Surrogate-model predictions

With ML-predicted r²SCAN+rVV10, we obtain for a fluorite-type PtIn2(110)/cubic NiAl(110) junction a work of separation of 2.28 J/m².

Calculations on Pm-3m BaZrO3(110) on Pm-3m CsCl(110) with ML-predicted r²SCAN+rVV10 yield a work of separation of 0.81 J/m².

With ML-predicted r²SCAN+rVV10, we obtain for an orthorhombic MoO3(100)/monoclinic AlNbO4(20-1) junction a work of separation of 0.33 J/m².

Calculations on a Pu2C3-type Y2C3(110)/TiSi2(001) (Cmcm) junction with ML-predicted r²SCAN+rVV10 yield a work of separation of 2.22 J/m².

Calculations on a cubic SrHg(110)/tetragonal CuAlSe2(101) junction with ML-predicted r²SCAN+rVV10 (remark: this method failed a lab check: work of separation) yield a work of separation of 1.23 J/m².

With ML-predicted r²SCAN+rVV10, we obtain for a tetragonal FePt(001)/hcp Er(10-11) junction a work of separation of 4.19 J/m².

With ML-predicted r²SCAN+rVV10, we obtain for a cubic PbSe(100)/orthorhombic AlO2H(100) junction a work of separation of 0.41 J/m².

Calculations on a monoclinic Gd3BiO3(100)/cubic Ge(110) junction with ML-predicted r²SCAN+rVV10 yield a work of separation of 1.34 J/m².

With ML-predicted r²SCAN+rVV10, we obtain for an orthorhombic VB(010)/body-centered tetragonal In(001) junction a work of separation of 3 J/m².

Calculations on a cubic SrZrO3(110)/tetragonal LaOF(001) junction with ML-predicted r²SCAN+rVV10 yield a work of separation of 1.82 J/m².

With ML-predicted r²SCAN+rVV10, we obtain for a pyrite-type PdAs2(100)/bcc Na(100) junction a work of separation of 1.54 J/m².

Calculations on a Heusler Co2MnGe(100)/rutile RuO2(100) junction with ML-predicted r²SCAN+rVV10 yield a work of separation of 3.38 J/m².

Calculations on a hexagonal ZrB2(0001)/hexagonal BN(0001) junction with ML-predicted r²SCAN+rVV10 (remark: this method failed a lab check: work of separation) yield a work of separation of 0.69 J/m².

Calculations on K(110) on Ti-ended Ti2SC(0001) (211 MAX structure) with ML-predicted r²SCAN+rVV10 (remark: this method has passed no lab check, and failed one on pairs that react) yield a work of separation of 0.84 J/m².

Calculations on a cubic TbHg(100)/orthorhombic ZnGeN2(100) junction with ML-predicted r²SCAN+rVV10 (remark: this method failed a lab check: work of separation) yield a work of separation of 2.94 J/m².

Calculations on a trigonal Sc2C(0001)/tetragonal KAlF4(102) junction with ML-predicted r²SCAN+rVV10 (remark: this method failed a lab check: work of separation) yield a work of separation of 0.6 J/m².

Calculations on a tetragonal Si3Ge(110) [diamond structure (100)]/cubic InAs(100) junction with ML-predicted r²SCAN+rVV10 yield a work of separation of 2.04 J/m².

With ML-predicted r²SCAN+rVV10, we obtain for a rutile RuO2(100)/rhombohedral KDyS2(10-14) junction (remark: this method failed a lab check: work of separation) a work of separation of 1 J/m².

Calculations on P4/mmm TiAl(001) on I41/amd ThCl4(101) with ML-predicted r²SCAN+rVV10 (remark: this method failed a lab check: work of separation) yield a work of separation of 1.18 J/m².

With ML-predicted r²SCAN+rVV10, we obtain for an orthorhombic PtSi(100)/tetragonal CoSn2(110) junction a work of separation of 2.49 J/m².

Calculations on a cubic TaIr3(111)/cubic LaH2(111) junction with ML-predicted r²SCAN+rVV10 yield a work of separation of 2.98 J/m².

Calculations on a hexagonal NiSb(10-11)/hexagonal Re(0001) junction with ML-predicted r²SCAN+rVV10 yield a work of separation of 3.2 J/m².

Calculations on P63/mmc V2GaC(0001) on P63/mmc Ti3Al(0001) with ML-predicted r²SCAN+rVV10 yield a work of separation of 5.27 J/m².

Calculations on I4/mcm CoSn2(100) on Pm-3m ScPt(111) with ML-predicted r²SCAN+rVV10 yield a work of separation of 2.6 J/m².